Compound & Space group & Theory & Hole eff. mass [m_0] \\
\hline
monoclinic NO₄Zn & P2₁, no. 4 & ML-r²SCAN+U & 8 \\